Machine-learning estimates, not calculations

ML-HSE06 gives B at a Hf site paired with a F atom at an interstitial site in monoclinic HfO2 a binding energy evaluated at the conduction band's bottom of 0.03 eV.